According to ML-r2SCAN+rVV10, the Tl(0001)–rutile-type OsO<sub>2</sub>(110) interface (remark: this method failed a lab check) has a work of separation of 1.53 J/m².
According to ML-r²SCAN, Li<sub>3</sub>InF<sub>6</sub> (space group #6) has an energy of formation of -3.05 eV per atom.
At the ML-r2SCAN+rVV10 with HSE06 band edges level, the cubic TiIr<sub>3</sub>(100)/antiperovskite Na<sub>3</sub>OCl(100) interface (remark: this method failed a lab check) shows an electron barrier of 0.26 eV.
At the ML-r²SCAN level, a dilute Ga solute in ω-hafnium shows a heat of solution from its element of -0.55 eV.
According to ML-G0W0 with spin-orbit coupling, Cs<sub>2</sub>Ba<sub>2</sub>SbAsO<sub>6</sub> (space group #147) has an estimated band gap of 5.12 eV.
According to ML-r²SCAN, Na<sub>3</sub>Tl<sub>2</sub>InO<sub>6</sub> (space group #12) has a mean electron mass of 0.29 electron masses.
According to ML-r2SCAN+rVV10, InAsTe (space group #62) (remark: without LO-TO splitting) has a top optical phonon of 234 cm⁻¹.
At the ML-HSEsol level, SrHf<sub>2</sub>GeS<sub>6</sub> (space group #31) (remark: without LO-TO splitting) shows a top optical phonon of 389 cm⁻¹.
According to ML-r2SCAN+rVV10, Fm-3m PbTe(100) on I-42d ZnGeAs2(110), fit 2 (remark: this method failed a lab check) has a work of separation of 0.44 J/m².
According to ML-r²SCAN, Gd<sub>17</sub>Sn<sub>2</sub>Bi<sub>3</sub>Ru<sub>2</sub>O<sub>37</sub> (space group #166) has an estimated band gap of 0.77 eV.
At the ML-GGA-PBEsol level, the SrMgHgP<sub>2</sub> (131) surface (space group #12) shows an ionization potential of 4.01 eV.
At the ML-r²SCAN level, Mg2AlGa (space group P4/mmm) shows an estimated band gap of 0.00 eV.